Machine-learning estimates, not calculations

compound  space group  system  method  remark  result
sinoite (Si$_{2}$N$_{2}$O)  -  Be–Sc defect pair (Be$_{Si}$–Sc$_{Si}$)  ML-HSE  -  complex binding energy for (Be$_{Si}$-Sc$_{Si}$)$^{1+}$ formed from Be$_{Si}^{1+}$ + Sc$_{Si}^{0}$ (isolated defects minus complex) 1.34 eV
quartz (SiO$_{2}$)  P3$_{2}$21  O–Si defect pair (O$_{i}$–Si$_{i}$)  ML-HSE  -  complex binding energy for (O$_{i}$-Si$_{i}$)$^{2+}$ formed from O$_{i}^{0}$ + Si$_{i}^{2+}$ (isolated defects minus complex) 1.97 eV
rock-salt MgO  -  vacancy–K defect pair (Vac$_{O}$–K$_{i}$)  ML-predicted HSE  -  complex binding energy for n-type limit, E$_{F}$ = E$_{c}$ (isolated defects minus complex) 0.77 eV
B3 AlAs  -  Ca–Cu defect pair (Ca$_{Al}$–Cu$_{i}$)  estimated HSE  -  complex binding energy for n-type limit, E$_{F}$ = E$_{c}$ (isolated defects minus complex) 0.38 eV
CaF2  Fm-3m  As on F's site next to Be on Ca's site  ML-predicted HSE  -  complex binding energy for (As$_{F}$-Be$_{Ca}$)$^{0}$ formed from As$_{F}^{0}$ + Be$_{Ca}^{0}$ (isolated defects minus complex) 2.07 eV
monoclinic ZrO2  P21/c  Sr on Zr's site next to interstitial Cl  surrogate HSE  shallow levels aren't counted  E(1+/1-) - E$_{VBM}$ 1.28 eV
monoclinic HfO$_{2}$  P2$_{1}$/c  Fe–Li defect pair (Fe$_{i}$–Li$_{i}$)  surrogate HSE  shallow levels aren't counted  E$_{CBM}$ - E(4+/3+) 4.09 eV
diamond-cubic Si  Fd$\bar{3}$m  Zr$_{i}$ migration, 2+ charge state  estimated r²SCAN  -  migration barrier 1.85 eV
alpha-SnO  -  Cl–Sn defect pair (Cl$_{O}$–Sn$_{i}$)  ML-HSE  -  complex binding energy for p-type limit, E$_{F}$ = E$_{v}$ (isolated defects minus complex) -0.66 eV
WC-type TaN  P$\bar{6}$m2  N-vacancy-assisted migration of N-site Ru  ML-predicted r²SCAN  -  migration barrier 4.88 eV
c-BN  -  C–Mg defect pair (C$_{B}$–Mg$_{B}$)  surrogate HSE  shallow levels aren't counted  E(1+/0) - E$_{VBM}$ 0.14 eV
Ag  Fm-3m  Sn migration by the vacancy mechanism, fcc, on Ag's site, paired with a vacancy of Ag  estimated r²SCAN  -  migration barrier 0.63 eV
4H-SiC  -  Ga–S defect pair (Ga$_{C}$–S$_{C}$)  ML-estimated HSE  -  complex binding energy for (Ga$_{C}$-S$_{C}$)$^{2+}$ formed from Ga$_{C}^{0}$ + S$_{C}^{2+}$ (isolated defects minus complex) 0.24 eV
cubic Y2O3  Ia-3  C on Y's site next to Nb on Y's site  estimated HSE  -  complex binding energy for (C$_{Y}$-Nb$_{Y}$)$^{3+}$ formed from C$_{Y}^{1+}$ + Nb$_{Y}^{2+}$ (isolated defects minus complex) 0.67 eV
HfZrO4  Pc  P migration by the interstitial mechanism, ordered ferroelectric, charge +1  ML-estimated r²SCAN  -  migration barrier 1 eV
theta-Al$_{2}$O$_{3}$  -  Ga–Na defect pair (Ga$_{Al}$–Na$_{Al}$)  ML-HSE  -  complex binding energy for (Ga$_{Al}$-Na$_{Al}$)$^{2-}$ formed from Ga$_{Al}^{0}$ + Na$_{Al}^{2-}$ (isolated defects minus complex) -0.03 eV